Task: estimate the ML-DFT-r2SCAN result for Ca₃WO₅Cl₂ (#62).
Answer: high-frequency polarizability α∞ 19.2 Å³ per formula unit

Q: What does ML-DFT-r2SCAN give for strontium hafnium tin sulfide (SrHfSnS₅) (#14)?
A: The high-frequency polarizability α∞ is 30.4 Å³ per formula unit.